Q: What does ML-DFT-r2SCAN give for Ga5O14Pm3Zr in P321?
A: The F_vib(100 K) is 63.2 meV per atom.

Q: What does ML-r²SCANh give for CoO32Sn4Sr23 in P2/m?
A: The V/N is 16.5 Å3/atom.

Q: What does ML-DFT-r2SCAN give for La3Mg7Rh4 in P4mm?
A: The interband ε_2 at 3 eV is 11.8.

Task: estimate the ML-DFT-r2SCAN result for Au2Bi3CoRh3 in P-62m.
Answer: v_F,rms 3.63 ×10⁵ m/s